# Surrogate-model predictions for possibly hypothetical materials (not calculations)

ML-r²SCAN with HSE06 band edges run on trigonal CaMg2As2 (P-3m1), C-on-As substitution (CAs) (remark: further charges may be stable) finished: (−1/0) charge transition level above the VBM = 0.3 eV
ML-hybrid DFT (HSE06) run on monoclinic Nb2Fe2BiSb (Pm), Mg-on-Bi substitution (MgBi) (remark: further charges may be stable) finished: (−1/0) charge transition level above the VBM = 0.1 eV
ML-hybrid DFT (HSE06) run on cubic Ga4AsP3 (P-43m), Mg-on-Ga substitution (MgGa) (remark: further charges may be stable) finished: (−1/0) charge transition level above the VBM = 0.0 eV
ML-hybrid DFT (HSE06) run on tetragonal BaMo4O8(PO4)2 (I-42m), Nb-on-Mo substitution (NbMo) (remark: further charges may be stable) finished: (−1/0) charge transition level above the VBM = 2.3 eV
ML-hybrid DFT (HSE06) run on kesterite Ag2ZnSiS4, Zn vacancy defect (VZn) (remark: further charges may be stable) finished: (−1/0) charge transition level above the VBM = 0.6 eV
ML-DD-RSH-CAM run on hexagonal SrCaP2 (P-62m), C-on-P substitution (CP) (remark: further charges may be stable) finished: (−1/0) charge transition level above the VBM = 1.3 eV
ML-r²SCAN with HSE06 band edges run on monoclinic LaPaO4 (C2/c), Pa vacancy defect (VPa) (remark: further charges may be stable) finished: (−1/0) charge transition level above the VBM = 1.5 eV
ML-hybrid DFT (HSE06) run on orthorhombic BiScO4 (Cmmm), Pb-on-Bi substitution (PbBi) (remark: further charges may be stable) finished: (−1/0) charge transition level above the VBM = 0.6 eV
ML-r²SCAN with HSE06 band edges run on monoclinic cadmium metaniobate (C2/m), Cd antisite on the Nb site (CdNb) (remark: further charges may be stable) finished: (−1/0) charge transition level above the VBM = 1.5 eV
ML-hybrid DFT (HSE06) run on monoclinic MgZnSe2 (Cm), Mg vacancy defect (VMg) (remark: further charges may be stable) finished: (−1/0) charge transition level above the VBM = 1.0 eV
ML-hybrid DFT (HSE06) run on orthorhombic Cd4OS3 (Pmn21), N-on-O substitution (NO) (remark: further charges may be stable) finished: (−1/0) charge transition level above the VBM = 1.0 eV
ML-hybrid DFT (HSE06) run on tetragonal AgAl3N2Se2 (P-4m2), Hf-on-Al substitution (HfAl) (remark: further charges may be stable) finished: (−1/0) charge transition level above the VBM = 2.1 eV
ML-hybrid DFT (HSE06) run on Cd4ZnTe5 (R3m), Li on Zn's site (remark: further charges may be stable) finished: (−1/0) charge transition level above the VBM = 0.1 eV
ML-hybrid DFT (HSE06) run on monoclinic Zn3W2O9 (P21/m), O vacancy defect (VO) (remark: further charges may be stable) finished: (−1/0) charge transition level above the VBM = 4.4 eV
ML-r²SCAN with HSE06 band edges run on monoclinic Ca2Al5F19 (C2/m), Mn-on-Al substitution (MnAl) (remark: further charges may be stable) finished: (−1/0) charge transition level above the VBM = 5.5 eV
ML-hybrid DFT (HSE06) run on monoclinic magnesium metaphosphate (C2/c), Cl-on-O substitution (ClO) (remark: further charges may be stable) finished: (−1/0) charge transition level above the VBM = 4.9 eV
ML-r²SCAN+rVV10 with HSE06 band edges run on rhombohedral ScSiSe3 (R-3), P-on-Se substitution (PSe) (remark: further charges may be stable) finished: (−1/0) charge transition level above the VBM = 1.0 eV
ML-r²SCAN+rVV10 with HSE06 band edges run on rhombohedral Hg4ZnS5 (R3m), Ba-on-Zn substitution (BaZn) (remark: further charges may be stable) finished: (−1/0) charge transition level above the VBM = 1.2 eV
ML-r²SCAN with HSE06 band edges run on cubic GaAl3As4 (P-43m), Mg-on-Al substitution (MgAl) (remark: further charges may be stable) finished: (−1/0) charge transition level above the VBM = 0.1 eV
ML-r²SCAN with HSE06 band edges run on Ag2Ga2IS3 (C2), S vacancy (remark: further charges may be stable) finished: (−1/0) charge transition level above the VBM = 1.4 eV
ML-r²SCAN with HSE06 band edges run on orthorhombic CsSnPS4 (Pnma), S vacancy defect (VS) (remark: further charges may be stable) finished: (−1/0) charge transition level above the VBM = 2.2 eV
ML-hybrid DFT (HSE06) run on orthorhombic Ge2TeSe (Pmc21), Te vacancy defect (VTe) (remark: further charges may be stable) finished: (−1/0) charge transition level above the VBM = 0.1 eV
ML-r²SCAN with HSE06 band edges run on tetragonal Ag2ZnGeS4 (I-4), Zn vacancy defect (VZn) (remark: further charges may be stable) finished: (−1/0) charge transition level above the VBM = 0.5 eV
ML-r²SCAN with HSE06 band edges run on monoclinic BaCr2Te4 (P2/c), Cr antisite on the Ba site (CrBa) (remark: further charges may be stable) finished: (−1/0) charge transition level above the VBM = 0.4 eV
ML-DD-RSH-CAM run on rhombohedral Sr4Th3PuN8 (R-3m), Fe-on-Sr substitution (FeSr) (remark: further charges may be stable) finished: (−1/0) charge transition level above the VBM = 1.8 eV
ML-r²SCAN with HSE06 band edges run on monoclinic Bi3AsSe3 (P21/m), Bi vacancy defect (VBi) (remark: further charges may be stable) finished: (−1/0) charge transition level above the VBM = 0.1 eV
ML-r²SCAN with HSE06 band edges run on monoclinic yttrium oxyfluoride (Cm), S-on-F substitution (SF) (remark: further charges may be stable) finished: (−1/0) charge transition level above the VBM = 2.0 eV
ML-r²SCAN with HSE06 band edges run on CuMg2InS4 (I-42m), Eu on In's site (remark: further charges may be stable) finished: (−1/0) charge transition level above the VBM = 1.6 eV
ML-hybrid DFT (HSE06) run on rhombohedral SnGe7S8 (R3m), Sn vacancy defect (VSn) (remark: further charges may be stable) finished: (−1/0) charge transition level above the VBM = 0.0 eV
ML-DD-RSH-CAM run on orthorhombic SrSnS3 (Pnma), H at an interstitial site (H_i) (remark: further charges may be stable) finished: (−1/0) charge transition level above the VBM = 1.9 eV
ML-r²SCAN with HSE06 band edges run on monoclinic MgSiAsP (Cc), C-on-P substitution (CP) (remark: further charges may be stable) finished: (−1/0) charge transition level above the VBM = 0.2 eV
ML-hybrid DFT (HSE06) run on rhombohedral Mg2BrCl3 (R-3m), interstitial Cl (Cl_i) (remark: further charges may be stable) finished: (−1/0) charge transition level above the VBM = 2.6 eV